Estimated by a model fitted to DFT

a NaCl-type ThGe(100)/tetragonal Hf₂Si(001) stack was studied in estimated r²SCAN+rVV10, where its work of separation equals 3.22 J/m².

Within estimated r²SCAN+rVV10, a cubic Rb₂PtCl₆(111)/rhombohedral RbSmS₂(0001) stack is found to have a work of separation of 0.31 J/m².

Within estimated r²SCAN+rVV10, a fcc Au(111)/orthorhombic Sr₂SnS₄(010) stack (remark: this method failed a lab check: work of separation) is found to have a work of separation of 0.62 J/m².

Be(0001) on TeO₂(101) (paratellurite structure) was studied in estimated r²SCAN+rVV10 (remark: this method failed a lab check: a work of adhesion's change between two substrates), where its work of separation equals 0.96 J/m².

Within estimated r²SCAN+rVV10, a cubic LaZn(111)/hexagonal YCu₅(112̄1) stack is found to have a work of separation of 2.49 J/m².

a rhombohedral RbLuSe₂(101̄4)/rhombohedral GaF₃(0001) stack was studied in estimated r²SCAN+rVV10, where its work of separation equals 0.74 J/m².

Within estimated r²SCAN+rVV10, a hexagonal NiAs(101̄0)/orthorhombic InS(100) stack (remark: this method failed a lab check: work of separation) is found to have a work of separation of 0.21 J/m².

Within estimated r²SCAN+rVV10, a hexagonal Hf₂S(0001)/tetragonal Y₂BiO₂(101) stack is found to have a work of separation of 2.21 J/m².

Within estimated r²SCAN+rVV10, a β-Mn-type Mo₃Al₂C(100)/orthorhombic Ba₂ZnAs₂(010) stack (remark: this method failed a lab check: work of separation) is found to have a work of separation of 1.78 J/m².

Within estimated r²SCAN+rVV10, Fe(110) on C(0001) (graphite structure) (remark: this method failed its lab check) is found to have a work of separation of 0.62 J/m².

Na(110) on PdSi(011) (MnP structure) was studied in estimated r²SCAN+rVV10 (remark: this method has passed no lab check, and failed one on pairs that react), where its work of separation equals 1.57 J/m².

Cu(001) on MoC(10−11) (tungsten carbide structure) was studied in estimated r²SCAN+rVV10 (remark: this method has passed no lab check, and failed one on pairs that react), where its work of separation equals 3.22 J/m².

Within estimated r²SCAN+rVV10, a cubic MgAg(100)/cubic HfN(100) stack is found to have a work of separation of 2.12 J/m².

Within estimated r²SCAN+rVV10, Mg(0001) on Ni₂Si(210) (Co2Si structure) (remark: this method has passed no lab check, and failed one on pairs that react) is found to have a work of separation of 2.38 J/m².

Mg(0001) on YTaO4(−111) (M′-fergusonite structure) was studied in estimated r²SCAN+rVV10 (remark: this method failed a lab check: a work of adhesion's change between two substrates), where its work of separation equals 0.71 J/m².

a hexagonal Be(0001)/cubic TaN(100) stack was studied in estimated r²SCAN+rVV10, where its work of separation equals 2.63 J/m².